Approximate values from a learned model for materials that may not exist (not calculations).

Formula	Space group	Method	Electronic contribution to the relative permittivity at the HSE06 level
KSbNb2O7	C2	ML-HSE06, on the structure from r²SCAN	4.29